{"formula": "HfOBr2", "sg": "Immm, #71", "xc": "ML-r2SCAN+U+rVV10 shifted to the HSE06 gap", "efficiency of an ideal solar cell 0.5 μm thick by direct absorption [%]": 0.2}
{"formula": "Sr4ThS6", "sg": "P-42m", "xc": "ML-r2SCAN+rVV10 shifted to the HSE06 gap", "efficiency of an ideal solar cell 0.5 μm thick by direct absorption [%]": 0.6}
{"formula": "C18H12CuBr2O2", "sg": "P2_1/c, #14", "xc": "ML-r2SCAN+rVV10 shifted to the HSE06 gap", "efficiency of an ideal solar cell 0.5 μm thick by direct absorption [%]": 7.8}
{"formula": "La7Tc2Ag2Sb2O22", "sg": "P2_1/c, #14", "xc": "ML-r2SCAN shifted to the HSE06 gap", "efficiency of an ideal solar cell 0.5 μm thick by direct absorption [%]": 22.8}
{"formula": "NH4TcO4", "sg": "P31m, #157", "xc": "ML-r2SCAN+rVV10 shifted to the HSE06 gap", "efficiency of an ideal solar cell 0.5 μm thick by direct absorption [%]": 0.0}
{"formula": "CsEuTe3O8", "sg": "R-3, #148", "xc": "ML-r2SCAN shifted to the HSE06 gap", "efficiency of an ideal solar cell 0.5 μm thick by direct absorption [%]": 3.8}
{"formula": "BeGe2P2", "sg": "P222, #16", "xc": "ML-r2SCAN+rVV10 shifted to the HSE06 gap", "efficiency of an ideal solar cell 0.5 μm thick by direct absorption [%]": 16.1}
{"formula": "Sr3ZnInAg7Se9", "sg": "Cm, #8", "xc": "ML-r2SCAN+rVV10 shifted to the HSE06 gap", "efficiency of an ideal solar cell 0.5 μm thick by direct absorption [%]": 20.9}
{"formula": "Sr3AlSbO7", "sg": "I4mm, #107", "xc": "ML-r2SCAN shifted to the HSE06 gap", "efficiency of an ideal solar cell 0.5 μm thick by direct absorption [%]": 0.1}
{"formula": "BaCeAsP", "sg": "P-1, #2", "xc": "ML-r2SCAN+rVV10 shifted to the HSE06 gap", "efficiency of an ideal solar cell 0.5 μm thick by direct absorption [%]": 27.5}
{"formula": "Pu7FeCu3Pb7O31", "sg": "I222", "xc": "ML-r2SCAN shifted to the HSE06 gap", "efficiency of an ideal solar cell 0.5 μm thick by direct absorption [%]": 25.4}
{"formula": "Sr3Ca2SnSe3S4", "sg": "P1, #1", "xc": "ML-r2SCAN+rVV10 shifted to the HSE06 gap", "efficiency of an ideal solar cell 0.5 μm thick by direct absorption [%]": 6.9}
{"formula": "K9Hf3GaF24", "sg": "P2_1/c, #14", "xc": "ML-r2SCAN shifted to the HSE06 gap", "efficiency of an ideal solar cell 0.5 μm thick by direct absorption [%]": 0.1}
{"formula": "La2GeO4(CN2)", "sg": "P-1, #2", "xc": "ML-r2SCAN shifted to the HSE06 gap", "efficiency of an ideal solar cell 0.5 μm thick by direct absorption [%]": 0.0}
{"formula": "Gd4B4Se11F2", "sg": "P6_3cm, #185", "xc": "ML-r2SCAN shifted to the HSE06 gap", "efficiency of an ideal solar cell 0.5 μm thick by direct absorption [%]": 7.6}
{"formula": "Cs9Cr2InF18", "sg": "Fm-3m, #225", "xc": "ML-r2SCAN+U shifted to the HSE06 gap", "efficiency of an ideal solar cell 0.5 μm thick by direct absorption [%]": 0.0}
{"formula": "Rb2Fe2As2S", "sg": "C2/m", "xc": "ML-r2SCAN+rVV10 shifted to the HSE06 gap", "efficiency of an ideal solar cell 0.5 μm thick by direct absorption [%]": 26.4}
{"formula": "BaGa2Se2S2", "sg": "R-3m, #166", "xc": "ML-r2SCAN+rVV10 shifted to the HSE06 gap", "efficiency of an ideal solar cell 0.5 μm thick by direct absorption [%]": 3.4}
{"formula": "BaSn2(CO3)2F2", "sg": "R-3m, #166", "xc": "ML-r2SCAN+rVV10 shifted to the HSE06 gap", "efficiency of an ideal solar cell 0.5 μm thick by direct absorption [%]": 0.0}
{"formula": "Sr3Np2O8", "sg": "C2/c", "xc": "ML-r2SCAN shifted to the HSE06 gap", "efficiency of an ideal solar cell 0.5 μm thick by direct absorption [%]": 2.4}
{"formula": "SrCdGeS4", "sg": "Ama2", "xc": "ML-r2SCAN+rVV10 shifted to the HSE06 gap", "efficiency of an ideal solar cell 0.5 μm thick by direct absorption [%]": 0.5}
{"formula": "cesium dihydrogen phosphate", "sg": "I-42d, #122", "xc": "ML-r2SCAN shifted to the HSE06 gap", "efficiency of an ideal solar cell 0.5 μm thick by direct absorption [%]": 0.0}
{"formula": "lithium hexafluorogallate", "sg": "P2_1/c, #14", "xc": "ML-r2SCAN shifted to the HSE06 gap", "efficiency of an ideal solar cell 0.5 μm thick by direct absorption [%]": 0.0}
{"formula": "B10Br16Cl2P4", "sg": "C2/c", "xc": "ML-r2SCAN+rVV10 shifted to the HSE06 gap", "efficiency of an ideal solar cell 0.5 μm thick by direct absorption [%]": 0.0}